# Values estimated by a neural network for materials that may not exist (not calculations)

Task: estimate the ML-r2SCAN meta-GGA result for the (0001) surface of AlB₄V (space group P6/mmm, hexagonal).
Answer: work function φ 4.59 eV